compound  functional  remark  predicted Tauc gap [eV]
amorphous Hf70Ti20Ta10 oxide  ML-r2SCAN with HSE06's shift  a learned potential made the glass; this method failed a lab check  4.35
a-ZnO-GeO2-Ga2O3-SiO2 (molar ratio 51.3:32.1:7:9.6)  ML-r2SCAN with HSE06's shift  a learned potential made the glass; this method failed a lab check  3.38
amorphous Si83Zr17 oxynitride with 5% N  ML-r2SCAN with HSE06's shift  a learned potential made the glass; this method failed a lab check  5.46
a-Si41Se41Ti18  ML-r2SCAN with HSE06's shift  a learned potential made the glass; this method failed a lab check  1.71
a-ZrO2-SiO2-Al2O3 (molar ratio 45.6:37.4:17)  ML-r2SCAN with HSE06's shift  a learned potential made the glass; this method failed a lab check  5.52
a-SiO2-HfO2-ZnO (molar ratio 47:30:23)  ML-r2SCAN with HSE06's shift  a learned potential made the glass; this method failed a lab check  5.54
amorphous Al2O3-doped Y2O3 (7 mol% Al2O3)  ML-r2SCAN with HSE06's shift  a learned potential made the glass; this method failed a lab check  5.25
a-Sb55Si20Te14S11  ML-r2SCAN with HSE06's shift  a learned potential made the glass; this method failed a lab check  0.36
a-Ga2O3-GeO2-WO3 (molar ratio 37.9:31.7:30.3)  ML-r2SCAN with HSE06's shift  a learned potential made the glass; this method failed a lab check  4.34
amorphous Te65Hf35 oxide  ML-r2SCAN with HSE06's shift  a learned potential made the glass; this method failed a lab check  3.77
a-SrO-TiO2-GeO2 (molar ratio 66:18:16)  ML-r2SCAN with HSE06's shift  a learned potential made the glass; this method failed a lab check  4.67
a-ZnO-Ta2O5 (molar ratio 77.3:22.7)  ML-r2SCAN with HSE06's shift  a learned potential made the glass; this method failed a lab check  4.31
a-Si0.87Mg0.07B0.06O0.41N  ML-r2SCAN with HSE06's shift  a learned potential made the glass; this method failed a lab check  4.78
a-SiO2-Al2O3-Y2O3 (molar ratio 71.8:16.7:11.5)  ML-r2SCAN with HSE06's shift  a learned potential made the glass; this method failed a lab check  6.54
amorphous Si75B15Al10 oxynitride with 50% N  ML-r2SCAN with HSE06's shift  a learned potential made the glass; this method failed a lab check  5.12
a-TiO2-GeO2 (42 mol% GeO2, balance TiO2)  ML-r2SCAN with HSE06's shift  a learned potential made the glass; this method failed a lab check  4.33
a-Te48S33Si13Sb6  ML-r2SCAN with HSE06's shift  a learned potential made the glass; this method failed a lab check  0.78
a-TeO2-B2O3-ZrO2 (molar ratio 57.7:28.2:14.1)  ML-r2SCAN with HSE06's shift  a learned potential made the glass; this method failed a lab check  3.89
a-HfO2-ZrO2-La2O3 (molar ratio 55.1:42.9:2)  ML-r2SCAN with HSE06's shift  a learned potential made the glass; this method failed a lab check  5.23
a-Nb2O5-HfO2-La2O3-TiO2 (molar ratio 39.4:46.7:6.6:7.3)  ML-r2SCAN with HSE06's shift  a learned potential made the glass; this method failed a lab check  4.31
amorphous Ge65Ga10S4Se21  ML-r2SCAN with HSE06's shift  a learned potential made the glass; this method failed a lab check  0.60
a-Si0.98Al0.02O0.24N1.17  ML-r2SCAN with HSE06's shift  a learned potential made the glass; this method failed a lab check  4.72
a-Hf0.72Si0.18Lu0.1O1.28N0.45  ML-r2SCAN with HSE06's shift  a learned potential made the glass; this method failed a lab check  3.99
a-Al2O3-B2O3-SiO2-P2O5 (molar ratio 26.2:23.8:46.2:3.8)  ML-r2SCAN with HSE06's shift  a learned potential made the glass; this method failed a lab check  7.01